Estimates, from a fitted model

Columns: ML-estimated lattice constant a [Å]; ML-estimated bulk modulus K [gigapascals]; ML-estimated highest optical mode frequency [cm⁻¹]; ML-estimated volume per atom [Å³/atom]
O6SeZn3 [R3] = 8.6, 100, 846, 12.2
Mg0.44Hg0.56Te [P6_3mc] = 4.68, 38.0, 265, 33
K3Nb3S13Si2 [P-62c] = 10.3, 27.8, 620, 24
Fe0.933Si1.97Al0.03 [P4/mmm] = 3.57, 170, 507, 12.5
FeGd6Sb2 [P-62m] = 8.2, 52, 171, 28
Co5PrSn [P6_3/mmc] = 5.32, 112, 270, 15.1
PrAs2Os1.068Co0.712 [I4/mmm] = 4.08, 97, 271, 18.1
CdPd4Y [F-43m] = 6.9, 135, 240, 17.3
Ti1.86Cr1.14 [Fd-3m] = 7.5, 143, 325, 15.2
Ca2MnO7Ru2 [P-42_1m] = 8.4, 145, 697, 11.7
Bi3InO9Te [P6_3] = 8.0, 89, 739, 14.3
HoMn6Si6 [P6/mmm] = 5.44, 162, 466, 13.0
CeCu2Sn3 [P6/mmm] = 5.01, 78, 212, 22
Bi3CaEr10 [P6_3/mmc] = 8.0, 53, 170, 29
AgF4In [P4/n] = 5.90, 68, 486, 14.0
CdPd5S [P4/mmm] = 3.94, 142, 278, 15.6